compound & symmetry & system & functional & result \\
\hline
(001) monoclinic Sc₈C₄N surface & No. 12 & - & ML-RPBE & RPBE ΔE_ads(*O) -3.30 eV \\
(112) tetragonal Pt₄Co₃ surface & No. 139 & - & ML-RPBE & RPBE ΔE_ads(*H) -0.33 eV \\
(001) orthorhombic Rh₂Os surface & No. 63 & - & ML-RPBE & RPBE ΔE_ads(*O) 0.34 eV \\
(011) orthorhombic GaBa₄Sb surface & No. 62 & - & an ML model of the study of adsorption in HSE06+D4 (starting from r2SCAN+rVV10's structures) & S adsorption energy (HSE06+D4) -3.00 eV \\
(100) tetragonal Cu₂KRb₂Cl₇ surface & No. 139 & - & ML-RPBE & RPBE ΔE_ads(*H) -0.13 eV \\
(21̄1̄2) trigonal HfPrSbO₆ surface & No. 149 & - & an ML model of the study of adsorption in HSE06+D4 (starting from r2SCAN's structures) & H adsorption energy (HSE06+D4) -0.89 eV \\
Ga9Ge2SiCTe5 & Cm & (100) surface & ML-DFT-r2SCAN & energy of adsorption of CO (r²SCAN meta-GGA) -0.36 eV \\
(211) tetragonal Cr₂PdZr₂ surface & No. 127 & - & ML-BEEF-vdW, on RPBE's structures & E_ads(H) from BEEF-vdW -0.85 eV \\